Properties predicted by machine learning for real and hypothetical materials:

crystal  method  remark  n-type barrier height [eV]
P3₁21 Te(101̄0) with a P3̄m1 Sb₂Te(0001) overlayer  ML-r2SCAN+rVV10 with HSE06 band edges  this method failed a lab check  0.21
P2₁/c TaON(100) with a Fm3̄m Au(110) overlayer, fit 2  ML-r2SCAN+rVV10 with HSE06 band edges  this method failed a lab check  0.38
Ia3̄ Dy₂O₃(110) with a Fm3̄m Ag(111) overlayer  ML-r2SCAN+rVV10 with HSE06 band edges  this method failed a lab check; 4f levels left out  2.51
P4̄m2 InGaP₂(001) [zincblende (100)] with a Fm3̄m Pb(111) overlayer, fit 3  ML-r2SCAN+rVV10 with HSE06 band edges  this method failed a lab check  1.16
Fm-3m Ag(111) on Fd-3m Gd2Sn2O7(110)  ML-r2SCAN+rVV10 with HSE06 band edges  this method failed a lab check; 4f levels left out  1.70
P6₃/mmc InGaO₃(101̄0) with a P6̄2m TaN(101̄1) overlayer  ML-r2SCAN+rVV10 with HSE06 band edges  this method failed a lab check  0.03
P-62m Pd2Si(10-10) on Fm-3m BaO(100)  ML-r2SCAN+rVV10 with HSE06 band edges  this method failed a lab check  0.87
Im-3m Cs(111) on F-43m BAs(110)  ML-r2SCAN+rVV10 with HSE06 band edges  this method failed a lab check  0.98
I4₁/amd Mg₂NF(001) with a Pm3̄n Mo₃Ge(110) overlayer  ML-r2SCAN+rVV10 with HSE06 band edges  this method failed a lab check  1.12
P3̄m1 BaMg₂As₂(0001) with a Fm3̄m Ni(100) overlayer, fit 2  ML-r2SCAN+rVV10 with HSE06 band edges  this method failed a lab check  0.25
P3̄m1 BaMg₂P₂(0001) with a Pm3̄m SmRh(110) overlayer  ML-r2SCAN+rVV10 with HSE06 band edges  this method failed a lab check; 4f levels left out  0.21
R3̄m Ca₂PI(0001) with a P4/mmm CoPt(101) overlayer, fit 2  ML-r2SCAN+rVV10 with HSE06 band edges  this method failed a lab check  1.23
I4/mmm Nd₂O₂Te(103) with a P6₃mc MoN(101̄0) overlayer  ML-r2SCAN+rVV10 with HSE06 band edges  this method failed a lab check; 4f levels left out  0.98
P4₂/mnm ZnSb₂O₆(100) with a Pm3̄m HfRu(100) overlayer  ML-r2SCAN+rVV10 with HSE06 band edges  this method failed a lab check  -0.69
Pnma SrY₂O₄(001) with a Pm3̄m NiAl(110) overlayer  ML-r2SCAN+rVV10 with HSE06 band edges  this method failed a lab check  1.72
P4̄m2 AlGaAs₂(100) [zincblende (110)] with a Pm3̄m YB₆(110) overlayer  ML-r2SCAN+rVV10 with HSE06 band edges  this method failed a lab check  0.96
P42/mnm IrO2(110) on P-4m2 HgCdTe2(001) [zincblende (100)]  ML-r2SCAN+rVV10 with HSE06 band edges  this method failed a lab check  -0.06
C2/m TaAs2(10-1) on C2/m Al2O3(100)  ML-r2SCAN+rVV10 with HSE06 band edges  this method failed a lab check  3.85
P4/mmm FePd(101) on Pnnm RuP2(101)  ML-r2SCAN+rVV10 with HSE06 band edges  this method failed a lab check  0.49
Pnnm CuSe2(010) on I-43d Bi4Ge3O12(110)  ML-r2SCAN+rVV10 with HSE06 band edges  this method failed a lab check  2.15
Fd3̄m CoAl₂O₄(100) with a P6₃/mcm Sc₅Si₃(101̄0) overlayer  ML-r2SCAN+rVV10 with HSE06 band edges  this method failed a lab check  2.42
P2/c InTaO₄(010) with a P2₁/m TaSe₃(101̄) overlayer  ML-r2SCAN+rVV10 with HSE06 band edges  this method failed a lab check  2.74
P2₁/m ZrS₃(001) with a Fm3̄m Cu(100) overlayer  ML-r2SCAN+rVV10 with HSE06 band edges  this method failed a lab check  0.25
P3̄m1 CaZn₂P₂(101̄1) with a R3̄m PtCoO₂(011̄2) overlayer  ML-r2SCAN+rVV10 with HSE06 band edges  this method failed a lab check  1.15
P21/c MoO2(010) on P-4m2 CdZnTe2(100) [zincblende (110)]  ML-r2SCAN+rVV10 with HSE06 band edges  this method failed a lab check  1.07
R3̄m Sb₂Te₂Se(0001) with a C2/m Nb₂Se(001) overlayer  ML-r2SCAN+rVV10 with HSE06 band edges  this method failed a lab check  -0.39
P63/mmc Mg(0001) on P-1 Fe3Al2Si3(001)  ML-r2SCAN+rVV10 with HSE06 band edges  this method failed a lab check  0.80
Fm3̄m MgO(100) with a Fd3̄m HfMo₂(100) overlayer  ML-r2SCAN+rVV10 with HSE06 band edges  this method failed a lab check  2.25
Pm-3m ScPt(110) on Pn-3m Cu2O(111)  ML-r2SCAN+rVV10 with HSE06 band edges  this method failed a lab check  0.66
Pa3̄ PtAs₂(110) with a P6₄22 TaSi₂(101̄0) overlayer  ML-r2SCAN+rVV10 with HSE06 band edges  this method failed a lab check  0.28
F4̄3m YPtSb(110) with a Pm3̄m NiAl(110) overlayer  ML-r2SCAN+rVV10 with HSE06 band edges  this method failed a lab check  0.60
Fd3̄m Si(100) with a C2/c Ta₆S(101̄) overlayer  ML-r2SCAN+rVV10 with HSE06 band edges  this method failed a lab check  0.48